amorphous Te76Ge24 was studied in an ML model of a learned potential, where its ρ equals 5.34 g/cm³. Within an ML model of a learned potential, amorphous SiO2-Al2O3-SrO (molar ratio 68.4:26.6:5.1) is found to have a ρ of 2.51 g/cm³. Within an ML model of a learned potential, amorphous Ge22Te78 is found to have a ρ of 5.37 g/cm³. amorphous SiO2-SrO (molar ratio 83:17) was studied in an ML model of a learned potential, where its ρ equals 2.61 g/cm³. Within an ML model of a learned potential, amorphous Si72Ga28 is found to have a ρ of 4.04 g/cm³. Within an ML model of a learned potential, amorphous Si0.83Sc0.17O0.98N0.62 is found to have a ρ of 2.80 g/cm³. amorphous Al0.67Si0.33O1.07N0.4 was studied in an ML model of a learned potential, where its ρ equals 2.85 g/cm³. amorphous Se85As11Si4 was studied in an ML model of a learned potential, where its ρ equals 4.00 g/cm³. Within an ML model of a learned potential, amorphous As48S38Si14 is found to have a ρ of 3.01 g/cm³. Within an ML model of a learned potential, amorphous Te47Sb32S12Al9 is found to have a ρ of 5.39 g/cm³. amorphous Mg0.63Si0.33Sr0.04O0.66N0.44 was studied in an ML model of a learned potential, where its ρ equals 2.97 g/cm³. amorphous Si42Ta32Sc26 oxide was studied in an ML model of a learned potential, where its ρ equals 4.35 g/cm³.